Surrogate-model predictions

formula & theory & remark & result \\
\hline
orthorhombic perovskite-type NaTaO$_{3}$ (001)–Bi (0001) interface & ML-r²SCAN+rVV10 & this method failed a lab check: a work of adhesion's change between two substrates & interface separation energy 0.33 J/m^2 \\
KNbO$_{3}$ (010) (Amm2) with a V$_{8}$N (110) (P4$_{2}$/mnm) overlayer & ML-r²SCAN+rVV10 & this method failed a lab check: work of separation & work of separation per unit area 2.24 J/m^2 \\
DyCl$_{3}$ (021) (Cmcm) with an InI (010) (Cmcm) overlayer & ML-r²SCAN+rVV10 & - & work of separation per unit area 0.31 J/m^2 \\
SrTe (100) (Fm$\bar{3}$m) with a TiAl (101) (P4/mmm) overlayer & ML-r²SCAN+rVV10 & this method failed a lab check: work of separation & work of separation per unit area 1.09 J/m^2 \\
Fm-3m Co2MnSn(111) on I4/mmm SrO2(001) & ML-r²SCAN+rVV10 & this method failed a lab check: work of separation & work of separation per unit area 3.2 J/m^2 \\
R-3c LaCuO3(01-12) on F-43m GaAs(100) & ML-r²SCAN+rVV10 & this method failed a lab check: work of separation & work of separation per unit area 2.86 J/m^2 \\
Mg (10$\bar{1}$1) (P6$_{3}$/mmc) with an In (001) (I4/mmm) overlayer & ML-r²SCAN+rVV10 & - & work of separation per unit area 1.28 J/m^2 \\
rhombohedral MoB2-type MoB$_{2}$ (10$\bar{1}$4)–Ca (001) interface & ML-r²SCAN+rVV10 & this method has passed no lab check, and failed one on pairs that react & interface separation energy 2.33 J/m^2 \\
Mo$_{3}$Si (110) (Pm$\bar{3}$n) with a LaMg (110) (Pm$\bar{3}$m) overlayer & ML-r²SCAN+rVV10 & - & work of separation per unit area 2.98 J/m^2 \\
PdTe$_{2}$ (0001) (P$\bar{3}$m1) with a ScPt (111) (Pm$\bar{3}$m) overlayer & ML-r²SCAN+rVV10 & - & work of separation per unit area 2.13 J/m^2 \\
BAs (110) (F$\bar{4}$3m) with a ScRh$_{3}$ (110) (Pm$\bar{3}$m) overlayer & ML-r²SCAN+rVV10 & this method failed a lab check: work of separation & work of separation per unit area 3.6 J/m^2 \\
MoC (10$\bar{1}$0) (P$\bar{6}$m2) with a Zr$_{3}$O (10$\bar{1}$1) (R$\bar{3}$c) overlayer & ML-r²SCAN+rVV10 & - & work of separation per unit area 4.46 J/m^2 \\
P6/mmm TaB2(10-12) on Fddd BaAu2P4(001) & ML-r²SCAN+rVV10 & this method failed a lab check: work of separation & work of separation per unit area 3.07 J/m^2 \\
Pm-3m FeRh(100) on Fd-3m PrMg2(100) & ML-r²SCAN+rVV10 & - & work of separation per unit area 3.15 J/m^2 \\
SrGa$_{4}$ (101) (I4/mmm) with a Li (110) (Im$\bar{3}$m) overlayer & ML-r²SCAN+rVV10 & - & work of separation per unit area 1.89 J/m^2 \\
Pt$_{6}$Si$_{5}$ (001) (P2$_{1}$/m) with a Ti$_{2}$Se (110) (Pnnm) overlayer & ML-r²SCAN+rVV10 & - & work of separation per unit area 3.44 J/m^2 \\
AcOBr (001) (P4/nmm) with a MoP (0001) (P$\bar{6}$m2) overlayer & ML-r²SCAN+rVV10 & this method failed a lab check: work of separation & work of separation per unit area 0.77 J/m^2 \\
HfGeO$_{4}$ (001) (I4$_{1}$/a) with a MgIn$_{2}$S$_{4}$ (100) (Fd$\bar{3}$m) overlayer & ML-r²SCAN+rVV10 & - & work of separation per unit area 0.35 J/m^2 \\
ThTe (111) (Pm$\bar{3}$m) with a LuRh$_{2}$ (111) (Fd$\bar{3}$m) overlayer & ML-r²SCAN+rVV10 & - & work of separation per unit area 4.26 J/m^2 \\
Nb$_{4}$O$_{5}$ (100) (P4$_{2}$/nmc) with a ScNi$_{2}$ (110) (Fd$\bar{3}$m) overlayer & ML-r²SCAN+rVV10 & - & work of separation per unit area 4.23 J/m^2 \\
Ge$_{2}$ON$_{2}$ (100) (Cmc2$_{1}$) with a Ba$_{3}$MgNb$_{2}$O$_{9}$ (0001) (P$\bar{3}$m1) overlayer & ML-r²SCAN+rVV10 & - & work of separation per unit area 1.34 J/m^2 \\
TiPtSn (100) (F$\bar{4}$3m) with a ZrAl$_{3}$ (001) (I4/mmm) overlayer & ML-r²SCAN+rVV10 & this method failed a lab check: work of separation & work of separation per unit area 2.95 J/m^2 \\
M′-fergusonite-type YTaO$_{4}$ ($\bar{1}$11)–AgMg (110) interface & ML-r²SCAN+rVV10 & this method failed a lab check: a work of adhesion's change between two substrates & interface separation energy 0.8 J/m^2 \\
I4/mmm La2BiO2(101) on Fdd2 Y3Ge5(001) & ML-r²SCAN+rVV10 & - & work of separation per unit area 1.38 J/m^2 \\
ScGe (010) (Cmcm) with a V$_{3}$Si (110) (Pm$\bar{3}$n) overlayer & ML-r²SCAN+rVV10 & - & work of separation per unit area 3.09 J/m^2 \\
Ta$_{5}$B$_{6}$ (111) (Cmmm) with a Sn (101) (I4$_{1}$/amd) overlayer & ML-r²SCAN+rVV10 & - & work of separation per unit area 2.64 J/m^2 \\
Y(0001) on TiN(001) (rock salt structure) & ML-r²SCAN+rVV10 & this method has passed no lab check, and failed one on pairs that react & interface separation energy 2.22 J/m^2 \\
SnO2-ended cubic perovskite-type BaSnO$_{3}$ (001)–TiN (001) interface & ML-r²SCAN+rVV10 & this method failed a lab check: a work of adhesion's change between two substrates & interface separation energy 2.12 J/m^2 \\
TbZn (100) (Pm$\bar{3}$m) with a Ta$_{2}$C (10$\bar{1}$0) (P$\bar{3}$m1) overlayer & ML-r²SCAN+rVV10 & - & work of separation per unit area 4.35 J/m^2 \\
Si (110) (Fd$\bar{3}$m) with a PtSn (10$\bar{1}$1) (P6$_{3}$/mmc) overlayer & ML-r²SCAN+rVV10 & this method failed a lab check: work of separation & work of separation per unit area 2.61 J/m^2 \\
P4/mmm MnPt(110) on P63/mmc MoS2(0001) & ML-r²SCAN+rVV10 & this method failed a lab check: work of separation & work of separation per unit area 1.14 J/m^2 \\
ZnFe$_{2}$O$_{4}$ (100) (Fd$\bar{3}$m) with a ZrTe$_{3}$ (001) (P2$_{1}$/m) overlayer & ML-r²SCAN+rVV10 & this method failed a lab check: work of separation & work of separation per unit area 0.52 J/m^2 \\